Estimates for ideal, clean interfaces

estimated r²SCAN+rVV10 run on Sc₅Si₃(0001)/Pd(111) finished: ideal work of separation (W_sep) = 4.24 J/m^2
estimated r²SCAN+rVV10 run on P6/mmm LaCu2(10-10) on P42/mnm CrO2(100) finished: ideal work of separation (W_sep) = 3.2 J/m^2
estimated r²SCAN+rVV10 run on Cmcm ZrGe2(010) on Fm-3m TiN(100) finished: ideal work of separation (W_sep) = 1.72 J/m^2
estimated r²SCAN+rVV10 run on CdCl₂(0001)/Li₃Sb(100) finished: ideal work of separation (W_sep) = 0.38 J/m^2